ML-r²SCAN+rVV10 gives a (11-20)-oriented Tl$_4$La$_3$YS$_8$ surface in R3m a γ$_{surf}$ of 0.67 J m-2.

ML-r²SCAN+rVV10 predicts that a (0001)-oriented Bi$_5$Se$_4$ surface in P-6m2 has a WF of 4.42 eV.

an ML model of the study of a defect (r²SCAN, against HSE06's band edges) predicts that the Ni$_\text{i}$ defect in Ba$_2$Gd$_2$O$_5$ in Cmce (remark: further charges may be stable) has a defect formation energy E$_f$ (E$_F$ at midgap, most favorable chemical potentials) of 2.45 eV.

ML-r²SCAN predicts that the a-SiO$_2$/a-HfO$_2$ interface with Pa–Gd oxide interlayer (cation ratio 75:25) (remark: a learned potential made the glass; this method failed a lab check; the HfO2 is largely crystalline) has a threshold-voltage change (ΔV$_{TH}$) of -0.191 V.

ML-HSE gives SrCa3Mn8O16 in Pmn21 an estimated bandgap energy of 2.82 eV.

ML-r²SCAN+U gives SrCeMnFeO$_6$ in P2$_1$ a shear modulus μ of 78 GPa.

ML-r²SCAN gives Y$_{0.47}$Ge$_{0.31}$Hf$_{0.22}$O$_{1.765}$ glass (remark: a learned potential made the glass) a low-frequency dielectric constant of 15.4.

ML-r²SCAN+rVV10 gives the dilute limit of Sc doping in Sb in R-3m a solution enthalpy referenced to the pure solute element of -0.68 eV.

ML-r²SCAN gives Na$_4$Rh$_3$IrS$_8$ in R-3m an effective hole mass of 1.97 mₑ.

ML-r²SCAN gives CuEu2O4 in P-1 an enthalpy of formation of -2.48 eV atom⁻¹.

ML-HSE predicts that Ca$_7$GeCl$_{15}$F$_3$ in Imma has an estimated bandgap energy of 3.70 eV.

ML-r²SCAN predicts that a neutral La vacancy in LaHfTe in I4/mmm (La-rich) has an E$_{form}$ of 2.60 eV.

ML-r²SCAN+rVV10 gives bilayer LuHCl (remark: this method failed a lab check) a work of adhesion of 0.236 J m-2.

ML-RPBE gives the (210) surface of ZrGe7Si16S48 in C2 a DFT-RPBE adsorption energy E$_{ads}$ of H of -0.02 eV.

ML-r²SCAN predicts that a TiSb$_2$ contact on GaAs(100) has an interface energy per unit area of 0.86 J m-2.

ML-r²SCAN+rVV10 predicts that the Re(0001)/corundum-structured In$_2$O$_3$(0001) interface (remark: this method failed a lab check) has an interfacial work of separation of 1.54 J m-2.